{"compound": "monoclinic Bi14Mo5O36", "space_group": "C2, No. 5", "system": "Cu_i", "method": "an ML model of the study of a defect (r2SCAN, against HSE06's band edges, with one trapped carrier's self-interaction removed)", "remark": "further charges may be stable", "energy of formation of the defect with the Fermi energy at the gap centre, in the growth limit that favours it [eV]": 0.91}